Q: What does ML-r2SCAN+rVV10 give for the Sc_S–S_Sc double antisite in AuScS2 in C2/c (charge: 0)?
A: The antisite pair formation energy (nearby sites) is 7.54 eV.

Task: estimate the ML-r2SCAN+U result for the Ba_Ca–Ca_Ba double antisite in BaLi7Ca2PdO8 in Cm (charge: 0).
Answer: antisite pair formation energy (nearby sites) 0.45 eV

Q: What does ML-r2SCAN+rVV10 give for the Mn_Sb–Sb_Mn double antisite in MnSb4Se7 in Cm (charge: 0)?
A: The antisite pair formation energy (nearby sites) is 0.10 eV.

Q: What does ML-DFT-r2SCAN give for the In_Sr–Sr_In double antisite in Sr2In2B2Mo3Au in R3m (charge: 0)?
A: The antisite pair formation energy (nearby sites) is 2.05 eV.